Approximate values from a learned model for known or invented materials (not first-principles results).

Compound	Theory	Unrelaxed work of separation [J/m²]
single-layer α-In2Se3 (octahedral In down) supported on TaS2	ML-r²SCAN+rVV10	0.3
single-layer BiOBr supported on TaN (110)	ML-r²SCAN+rVV10	1.6
monolayer GeSe on NiSi2(111)	ML-r²SCAN+rVV10	1.1
single-layer PtS2 supported on IrTe2	ML-r²SCAN+rVV10	0.3
single-layer SnO supported on AuIn2 (111)	ML-r²SCAN+rVV10	0.4
monolayer PdSe2 on Ag(110)	ML-r²SCAN+rVV10	1.0
monolayer SnS2 on Co(0001)	ML-r²SCAN+rVV10	3.6
single-layer SnSe supported on VS2	ML-r²SCAN+rVV10	0.4
single-layer ZrS2 supported on Ag (111)	ML-r²SCAN+rVV10	0.9
monolayer Sb2Te3 on Pt3Sn(111)	ML-r²SCAN+rVV10	1.3
single-layer α-In2Se3 (tetrahedral In down) supported on TiN (100)	ML-r²SCAN+rVV10	0.6
single-layer MoSi2N4 supported on HfN (100)	ML-r²SCAN+rVV10	0.8
monolayer h-BN on Pd(110)	ML-r²SCAN+rVV10	0.7
single-layer PtTe2 supported on Ru (10-10)	ML-r²SCAN+rVV10	2.3
single-layer GaS supported on NiSi2 (110)	ML-r²SCAN+rVV10	0.3
single-layer GaSe supported on Ru (11-20)	ML-r²SCAN+rVV10	1.6
single-layer SnSe2 supported on PtTe	ML-r²SCAN+rVV10	0.3
single-layer GeS supported on NbSe2	ML-r²SCAN+rVV10	0.3
monolayer BiOI on Sn(100)	ML-r²SCAN+rVV10	0.3
single-layer PtTe2 supported on Ti (0001)	ML-r²SCAN+rVV10	2.3
single-layer Bi2Te3 supported on TaC (100)	ML-r²SCAN+rVV10	0.7
monolayer PtSe2 on NiAl(110)	ML-r²SCAN+rVV10	1.1
monolayer MoTe2 on Ag(100)	ML-r²SCAN+rVV10	0.8
single-layer SnS2 supported on Al (100)	ML-r²SCAN+rVV10	7.5